ML-r²SCAN predicts that the crystalline Os3MoN4–amorphous HfO2 interface (remark: a learned potential made the glass) has an unrelaxed work of adhesion of 1.95 J/m2.